crystal	theory	remark	average CN
B19H75N6 glass (density 1.746 g/cm³)	ML-r2SCAN+rVV10	a learned potential made the glass; the potential biases the coordination	4.7
amorphous Si30S70	ML-r2SCAN+rVV10	a learned potential made the glass	2.6
P38Te40Se22 glass (at.%)	ML-r2SCAN+rVV10	a learned potential made the glass	2.4
As14Te16Se70 glass (at.%)	ML-r2SCAN+rVV10	a learned potential made the glass	2.2
B24Si76 glass (density 2.555 g/cm³)	ML-r2SCAN+rVV10	a learned potential made the glass; the potential biases the coordination	4.4
amorphous Ge63Sb21Te12Se4	ML-r2SCAN+rVV10	a learned potential made the glass	3.5
B59N41 glass (at.%, density 2.723 g/cm³)	ML-r2SCAN+rVV10	a learned potential made the glass; the potential biases the coordination	3.7
W55Ir24Fe21 glass (at.%)	ML-r2SCAN meta-GGA	a learned potential made the glass	12.5
B6C55H8Si31 glass (density 3.483 g/cm³)	ML-r2SCAN+rVV10	a learned potential made the glass; the potential biases the coordination	4.2
Sb4Se69S27 glass (at.%)	ML-r2SCAN+rVV10	a learned potential made the glass	2.1
Fe83Si7P10 glass (at.%)	ML-r2SCAN meta-GGA	a learned potential made the glass	12.4
amorphous Ge53Sb16Se12Te19	ML-r2SCAN+rVV10	a learned potential made the glass	3.3